Approximate values: calculated results with some random noise added.

The top of the highest hop in which the guest moves obtained with approximate HSE for Zr migration by the vacancy mechanism in InP (F-43m, zinc-blende, on In's site, paired with a vacancy of In, charge -2) is about 0.95 eV.
The top of the highest hop in which the guest moves for vacancy-mediated indium diffusion on the zinc sublattice in zinc blende ZnTe (#216, charge state -1), according to approximate HSE, is 1.21 eV.
For a system consisting of vacancy-mediated silver diffusion on the iridium sublattice in fcc Ir (#225), the approximate r²SCAN top of the highest hop in which the guest moves is about 0.7 eV.
With approximate r²SCAN, the top of the highest hop in which the guest moves for Ga migration by the vacancy mechanism in Cu (Fm-3m, fcc, on Cu's site, paired with a vacancy of Cu) is about 0.44 eV.
What does approximate r²SCAN give for the top of the highest hop in which the guest moves of vacancy-mediated beryllium diffusion on the magnesium sublattice in rock salt MgO (#225, charge state -2)? about 0.29 eV.
The approximate HSE prediction for the top of the highest hop in which the guest moves of vacancy-mediated sulfur diffusion on the oxygen sublattice in β-Ga2O3 (#12, charge state 0) is about 3.9 eV.
Approximate r²SCAN top of the highest hop in which the guest moves for vacancy-mediated nitrogen diffusion on the silicon sublattice in 4H-SiC (#186, charge state +1) (remark: In r2SCAN a form with the empty site further from the guest, or the host further rearranged, lies up to 0.9 eV below the lowest compact form; In r2SCAN the search met a form with two or more host atoms on other elements' sites, 7.3 eV under the path's top; The program warned of excitonic_instability at the lowest form or on the highest hop, so an electronic state may not be the lowest; At the highest saddle the closed shell isn't the lowest electronic state): about 6.1 eV.
The value we adopt for the approximate r²SCAN top of the highest hop in which the guest moves of S migration by the vacancy mechanism in Al2O3 (C2/m, θ-phase, on O's site, paired with a vacancy of O, charge 0) (remark: At the highest saddle the closed shell isn't the lowest electronic state) is 3.85 eV.
If approximate r²SCAN is used for vacancy-mediated iron diffusion on the gallium sublattice in zinc blende GaAs (#216, charge state -3, unpaired electrons: 5), the resulting top of the highest hop in which the guest moves is 1.00 eV.
